Calculated results with some random noise added

compound; symmetry; system; theory; remark; result
HfO2; Pca21; N on O's site next to Sc on Hf's site; approximate hybrid DFT (HSE06); -; E(3+/2+) - E_VBM 1.8 eV
hexagonal GaN; -; P–vacancy defect pair (P_{N}–V_{Ga}); approximate hybrid DFT (HSE06); P_N–v_Ga can rearrange into a lower defect; E_CBM - E(1-/2-) 0.63 eV
CaF2; Fm-3m; Na–vacancy defect pair (Na_{Ca}–V_{F}); approximate hybrid DFT (HSE06); -; association energy for Fermi level at the conduction band minimum (energy cost of separating the pair) -0.71 eV
cubic Sc2O3; Ia-3; Mg–vacancy defect pair (Mg_{Sc}–V_{O}); approximate hybrid DFT (HSE06); -; E(0/1-) - E_VBM 4.64 eV
YF3; Pnma; N migration by the interstitial mechanism, orthorhombic, charge -3; approximate hybrid DFT (HSE06); r2SCAN's barrier changed by +0.31 eV from the smaller supercell to the larger, so it may not be converged in the cell's size; E_mig along [0 0 1] 1.38 eV
4H-SiC; -; P–N defect pair (P_{Si}–N_{i}); approximate hybrid DFT (HSE06); N_i can rearrange into a lower defect; association energy for Fermi level at the conduction band minimum (energy cost of separating the pair) 0.89 eV
BN; F-43m; Ru migration by the interstitial mechanism, zinc-blende, charge +1, unpaired electrons: 1; approximate DFT (r2SCAN); -; migration barrier for 3D diffusion 2.56 eV
In2O3; Ia-3; migration of the Co interstitial, bixbyite, triply positive; approximate hybrid DFT (HSE06); "At the highest saddle the closed shell isn't the lowest electronic state; If the spin changes on the way, to 2 unpaired electrons, the barrier in r2SCAN in the smaller cell could be as low as 1.27 eV; If the spin changes on the way, to 4 unpaired electrons, the barrier in r2SCAN could be as low as 1.04 eV; If the spin changes on the way, to 4 unpaired electrons, the barrier in HSE06 could be as low as 0.83 eV"; migration barrier for 3D diffusion 1.99 eV
ZnO; P63mc; Ge migration by the interstitial mechanism, wurtzite, charge +4; approximate DFT (r2SCAN); In r2SCAN a form with the displaced host atom further from the guest, or the host further rearranged, lies up to 0.5 eV below the lowest compact form; (0 0 1) in-plane migration barrier 1.77 eV
rutile GeO2; -; N–Si defect pair (N_{O}–Si_{Ge}); approximate hybrid DFT (HSE06); N_O–Si_Ge(+4) has rearranged away from the named sites; E(4+/0) - E_VBM 1.2 eV
TiO2; I41/amd; migration of the W interstitial, anatase, net charge +4; approximate DFT (r2SCAN); -; migration barrier for 3D diffusion 2.16 eV
2H-MoS2; P63/mmc; F–H defect pair (F_{S}–H_{i}); approximate hybrid DFT (HSE06); -; association energy for F_{S} (q = 0) + H_{i} (q = -1) → (F_{S}–H_{i}) (q = -1) (energy cost of separating the pair) 1.34 eV
zincblende Si0.5Ge0.5; -; P–P defect pair (P_{Si}–P_{Si}), ordered alloy phase; approximate hybrid DFT (HSE06); "P_Si–P_Si(+2) can rearrange into a lower defect; P_Si–P_Si can rearrange into a lower defect"; E(2+/1+) - E_VBM 0.51 eV
quartz (SiO2); P3221; Sn–Cu defect pair (Sn_{Si}–Cu_{i}); approximate hybrid DFT (HSE06); "the host may rearrange around Sn_Si–Cu_i(-1); the host may rearrange around Cu_i(-1)"; association energy for Fermi level at the conduction band minimum (energy cost of separating the pair) 1.17 eV
ceria (CeO2); -; Sc–vacancy defect pair (Sc_{Ce}–V_{O}); approximate hybrid DFT (HSE06); "a lower state of Sc_Ce–v_O(0) may be missing; a lower state of v_O(0) may be missing"; association energy for neutral pair from neutral constituents (energy cost of separating the pair) 3.54 eV
2H-WS2; P63/mmc; N–H defect pair (N_{S}–H_{i}); approximate hybrid DFT (HSE06); -; association energy for N_{S} (q = -1) + H_{i} (q = +1) → (N_{S}–H_{i}) (q = 0) (energy cost of separating the pair) 3 eV
diamond cubic Si; Fd-3m; S on Si's site next to Se on Si's site; approximate hybrid DFT (HSE06); -; association energy for neutral pair from neutral constituents (energy cost of separating the pair) 2.74 eV
tetragonal SrTiO3; I4/mcm; vacancy–vacancy defect pair (V_{O}–V_{Ti}); approximate hybrid DFT (HSE06); "sensitive to the host's soft mode; the perfect host can distort, which the reference lacks; the host may rearrange around v_O–v_Ti(0); the host may rearrange around v_Ti(0); v_Ti can rearrange into a lower defect"; association energy for neutral pair from neutral constituents (energy cost of separating the pair) 4.98 eV
MgO; Fm-3m; migration of the Al interstitial, rock-salt, triply positive; approximate DFT (r2SCAN); -; migration barrier for 3D diffusion 0.99 eV
zincblende GaSb; F-43m; Be–vacancy defect pair (Be_{Ga}–V_{Sb}); approximate hybrid DFT (HSE06); -; E(2+/0) - E_VBM 0.31 eV
Si3N4; P63/m; migration of the As interstitial, β-phase, singly positive; approximate DFT (r2SCAN); -; E_mig along [0 0 1] 0.12 eV
zincblende InP; F-43m; O–Sn defect pair (O_{P}–Sn_{In}); approximate hybrid DFT (HSE06); -; association energy for O_{P} (q = 0) + Sn_{In} (q = +1) + e⁻ → (O_{P}–Sn_{In}) (q = 0) (energy cost of separating the pair) 0.75 eV
alpha-Al2O3; -; C–Hf defect pair (C_{Al}–Hf_{Al}); approximate hybrid DFT (HSE06); "C_Al–Hf_Al(-4) can rearrange into a lower defect; C_Al–Hf_Al(-4) has rearranged away from the named sites; the host may rearrange around C_Al–Hf_Al(-4); C_Al–Hf_Al(-4) may not be converged; the host may rearrange around C_Al(-3); some electrons of Hf_Al(-2) may be the host's own"; association energy for Fermi level at the conduction band minimum (energy cost of separating the pair) 3.89 eV
hexagonal La2O3; P-3m1; F–vacancy defect pair (F_{O}–V_{O}); approximate hybrid DFT (HSE06); -; E_CBM - E(1+/1-) 0.22 eV
monoclinic Ga2O3; -; C–vacancy defect pair (C_{O}–V_{O}); approximate hybrid DFT (HSE06); -; association energy for C_{O} (q = 0) + V_{O} (q = +2) → (C_{O}–V_{O}) (q = +2) (energy cost of separating the pair) 1.08 eV
cubic GaP; -; Mg–vacancy defect pair (Mg_{Ga}–V_{P}); approximate hybrid DFT (HSE06); v_P can rearrange into a lower defect; association energy for Mg_{Ga} (q = -1) + V_{P} (q = -1) → (Mg_{Ga}–V_{P}) (q = -2) (energy cost of separating the pair) 0.46 eV
diamond (C); -; S–H defect pair (S_{C}–H_{i}); approximate hybrid DFT (HSE06); -; E(1+/0) - E_VBM 3.69 eV
ordered Hf0.5Zr0.5O2; Pc; vacancy–vacancy defect pair (V_{O}–V_{O}), ordered alloy phase; approximate hybrid DFT (HSE06); -; E(4+/2+) - E_VBM 3.28 eV
monoclinic ZrO2; P21/c; Ge–N defect pair (Ge_{Zr}–N_{O}); approximate hybrid DFT (HSE06); -; association energy for Ge_{Zr} (q = 0) + N_{O} (q = -1) → (Ge_{Zr}–N_{O}) (q = -1) (energy cost of separating the pair) 0.47 eV
Ge; Fd-3m; Ge-vacancy-assisted migration of Ge-site N, diamond-cubic, singly negative; approximate DFT (r2SCAN); At the lowest form or the saddle a carrier is only weakly bound, and spreads over much of the supercell; migration barrier for 3D diffusion 2.47 eV
zincblende AlAs; F-43m; O–Si defect pair (O_{As}–Si_{Al}); approximate hybrid DFT (HSE06); -; association energy for O_{As} (q = +1) + Si_{Al} (q = +1) → (O_{As}–Si_{Al}) (q = +2) (energy cost of separating the pair) -1 eV
wurtzite AlN; P63mc; Hf on Al's site next to Hf on Al's site; approximate hybrid DFT (HSE06); -; association energy for Hf_{Al} (q = -1) + Hf_{Al} (q = 0) → (Hf_{Al}–Hf_{Al}) (q = -1) (energy cost of separating the pair) 1.98 eV